Neural-network predictions for known or invented materials:

[ML-r2SCAN+rVV10] Ga(010) on LiAlO2(100) (γ-LiAlO2 structure) (remark: this method failed a lab check): work of separation = 0.32 J/m²
[ML-r2SCAN+rVV10] Co(0001) on In2O3(11−20) (corundum structure) (remark: this method failed a lab check): work of separation = 2.01 J/m²
[ML-r2SCAN meta-GGA] tetragonal RaAg2O2 (space group I41/amd, tetragonal): electron effective mass = 0.53 m_e
[ML-r2SCAN+rVV10] amorphous Si45Zr31B24 oxynitride with 24% N (remark: a learned potential made the glass): density = 3.38 g/cm³
[ML-r2SCAN with hybrid band edges] amorphous CaO on InGaP2 (remark: a learned potential made the glass; this method failed a lab check): electron barrier = 1.25 eV
[ML-HSE06 hybrid DFT] orthorhombic Ga2BeO4 (010) (space group P212121, orthorhombic), from the bulk band edges: ionization potential = 8.86 eV
[ML-r2SCAN meta-GGA] trigonal Pd8Ba2Ca (space group P-3m1, trigonal): formation energy = -0.53 eV/atom
[ML-r2SCAN+rVV10] two-layer GaTaSe4 (remark: this method failed a lab check): work of separation = 0.302 J/m²